Crystal; Space group; Theory; m_e* [mₑ]
Ca4SiN4; #15; ML-DFT-r2SCAN; 0.45
Sn2Cr3RbCs3Cl17; #25; ML-r²SCAN+U+rVV10; 5.0
ordered Hg0.4Zn0.6Te; #111; ML-r²SCAN+rVV10; 0.074
Mg2Ag2SiO5; #72; ML-DFT-r2SCAN; 0.47
Rb2As4S7; #2; ML-r²SCAN+rVV10; 1.09
Ga7P7H3Cl3; #31; ML-r²SCAN+rVV10; 0.43
C15H17F2PO2; #4; ML-r²SCAN+rVV10; 6.9
AuGaTeSe; Cc; ML-r²SCAN+rVV10; 0.249